Estimates, from a fitted model

For each compound: ML-estimated band gap [eV]; ML-estimated enthalpy of formation from the elements [eV/atom]; ML-estimated Debye temperature Θ_D [K]; ML-estimated highest phonon frequency [cm⁻¹]
Lu(InO2)3: 3.29 -2.43 405 645
manganese barium sulfide (Mn0.03Ba0.97S): 3.37 -2.35 236 187
FeC2.5Al0.5 [P4_2/mnm]: 1.19 0.16 610 1325
RuO0.98N0.98: 0.95 -0.43 576 870
beryllium gallium aluminum selenide (Be5GaAlSe8): 3.25 -0.92 343 565
Cl0.3Tc1.7O7: 2.91 -1.13 230 1087
Ba1.96Sr0.04As2Se5: 1.50 -1.14 188 272
cadmium manganese aluminum selenide (CdMnAl4Se8): 2.98 -1.00 243 393
rubidium potassium iodide (Rb0.85K0.15I): 5.64 -1.70 111 95.4
potassium mercury palladium sulfide (K4HgPdS4): 1.82 -1.01 199 369
copper bismuth iodide (Cu2BiI5): 1.59 -0.37 123 171
Ca4GdAl0.12B2.88S10: 3.14 -1.63 323 860
H2Hg [Pnma]: 3.75 0.26 132 1732
MnSe1.97S0.03: 1.55 -0.59 256 281
Cs2AgBiBr5.4I0.6: 2.22 -1.23 134 175
rubidium lanthanum thallium sulfide (Rb2LaTl2S4): 2.38 -1.31 165 278